ML estimates for real and hypothetical materials (not calculations).

ML-r²SCAN+U+rVV10 run on KLiBr3 [P42nm] finished: shear modulus = 8.1 GPa
ML-r2SCAN run on Ba6GeO8 [Fm-3m] finished: shear modulus = 36.9 GPa